Estimates, from a fitted model

# ML-estimated band-gap energy [electron-volts]; ML-estimated shear modulus [GPa]; ML-estimated Debye temperature θ_D [K]; ML-estimated atomic volume [Å³ per atom]
Co6Ge6O24H12 3.59 37 460 9.90
O4 Se1 Zr1 4.70 33 340 14.55
Cd1.4Sr0.6NF 2.41 40 310 15.68
C0.11Ge0.89 0.67 60 400 19.84
CoGa2Se4 1.86 24 240 23.3
Ag1 Cs2 F6 Sc1 5.55 19 240 18.20
Ba3 Mg2 Sb4 Zn1 0.75 22 210 33.2
NaMgN 2.19 51 590 13.60